Crystal & Method & Remark & Static dielectric constant \\
\hline
a-Si27.2Mg8.8Ca4O45.6N14.4 & ML-r2SCAN meta-GGA & a learned potential made the glass & 7.45 \\